Neither calculated nor measured, every value below is a machine-learned model's estimate of what the named method would find. Some random noise has been added.

Question: For an extra fluorine atom between lattice sites at the interface of Ge(110) with an overlayer of LaGe (remark: an idealized interface), what is the segregation energy (final minus initial energy as the dopant leaves the semiconductor interior for the best interface site) in estimated DFT (r2SCAN)? Answer: -3.3 eV.
Estimated DFT (r2SCAN) | one arsenic atom in place of a host Si atom located at the SiGe(001)/MnSi boundary (remark: an idealized interface) | segregation energy (negative when the best interface site is more stable than a site inside the semiconductor) | about -0.96 eV
For a system consisting of one chromium atom in an interstitial position where Si0.9Ge0.1O2 meets Si(001) (remark: an idealized interface; a learned potential made the glass), the estimated DFT (r2SCAN) bulk-to-interface transfer energy (dopant energy at the best interface site minus that in the semiconductor) is 0.11 eV.
The estimated DFT (r2SCAN) data give the segregation energy (energy change on moving the dopant from inside the semiconductor to its most stable interface site) for one antimony atom in place of a host Si atom at the buried interface of ZrW2 (relaxed from COD 1540828)-covered Si(111) (remark: an idealized interface) as about -0.7 eV.
If estimated DFT (r2SCAN) is used for a single titanium interstitial at the interface between RhSi and Si(110) (remark: an idealized interface), the resulting segregation energy is -2.2 eV.
Note on the Lu0.8Ti0.2O1.6/Si(001) heterointerface hosting the H_i defect (remark: an idealized interface; a learned potential made the glass): dopant segregation energy (positive if the dopant prefers the semiconductor interior to every interface site) with estimated DFT (r2SCAN) is -1.00 eV.
